Machine-learning estimates, not calculations

diamond cubic Si in Fd-3m, no. 227, tungsten–chromium defect pair (W_Si–Cr_i) by ML-estimated HSE06 => pairing energy for neutral defects (energy cost of separating the pair) 0.92 eV